{"formula": "Bi1 O3 Sr1", "sg": "No. 62", "xc": "ML-r²SCAN", "reflectance at 633 nm [%]": 12.9}
{"formula": "La2 Mn2 O7", "sg": "No. 227", "xc": "ML-PBEsol+U", "sub-bandgap reflectance": 0.247}
{"formula": "Ba1 Ga1 Sr1 Ti1", "sg": "No. 216", "xc": "ML-r²SCAN", "ε″ (interband, 5 eV)": 3.84}
{"formula": "Al1 B6 Ba6 Bi1 O18", "sg": "No. 148", "xc": "ML-r2SCAN+rVV10", "E(VB) − E(VB−1) [eV]": 0.313}
{"formula": "Ag1 Al1 Ge1 Te4", "sg": "No. 82", "xc": "ML-r2SCAN + SOC", "spin-splitting parameter α of the valence band [eV Å]": 0.1799}
{"formula": "Ca3 Mg1 Te8 Y3", "sg": "No. 166", "xc": "ML-r2SCAN+rVV10", "ε″ (interband, 5 eV)": 8.9}
{"formula": "Ga5 In1 Mg6", "sg": "No. 71", "xc": "ML-r²SCAN", "ε″ (interband, 1.25 eV)": 10.7}
{"formula": "ZrRhZn", "sg": "Cmcm", "xc": "ML-r²SCAN", "daylight transmittance of a 10 nm film [%]": 30.7}
{"formula": "Cu1 F7 Rb1 Sn1", "sg": "No. 63", "xc": "ML-r2SCAN+U", "CB1–CB2 separation within the CBM spin channel [eV]": 0.01}
{"formula": "Ag3 Ge1 O12 S3", "sg": "No. 73", "xc": "ML-r2SCAN shifted to the HSE06 gap", "n at 589 nm": 1.80}
{"formula": "Hf1 Ir4 La2 Mo2 Sb1", "sg": "No. 115", "xc": "ML-r²SCAN", "second-order elastic constant C66 [GPa]": 60.1}
{"formula": "Cs2K2Al6Ag2AsP7", "sg": "R-3m", "xc": "ML-r2SCAN+rVV10 shifted to the HSE06 gap", "limiting efficiency of a 0.5-micrometre-thick solar cell based on the direct absorption spectrum [%]": 16.5}